Machine-learning estimates, not calculations

monoclinic HfO2, La in place of one Hf atom beside a F atom occupying an O site by ML-estimated HSE06 (remark: shallow levels aren't counted) => location of ε(+2/+1) above the valence band edge 0.2 eV